Surrogate-model predictions

We ran estimated DFT-HSE06 on a defect pair of an interstitial H atom and an As-on-O substitution in monoclinic HfO2 (P21/c) and found that its complex binding energy ((As_{O}-H_{i}) (q = +8) formed from As_{O} (q = +7) + H_{i} (q = +1), isolated defects minus complex) is -1.31 eV.
We ran ML-estimated DFT-HSE06 on a defect pair of an interstitial F atom and a Ta-on-C substitution in 4H-SiC and found that its complex binding energy ((Ta_{C}-F_{i}) (q = -1) formed from Ta_{C} (q = 0) + F_{i} (q = -1), isolated defects minus complex) is 1 eV.